Surrogate-model predictions

With ML-estimated r2SCAN+rVV10, we obtain for a ScB$_{12}$(111)/TlI(001) junction (remark: this method failed a lab check: work of separation) a work of separation of 0.66 J/m².